Estimated by a model fitted to DFT

formula	functional	remark	work of separation [J/m2]
A15 W (110)/Li (100)	ML-predicted r2SCAN+rVV10	-	2.48
Ta-terminated Ta2B (001)–Pt (111) interface	ML-predicted r2SCAN+rVV10	this method has passed no lab check, and failed one on pairs that react	6.01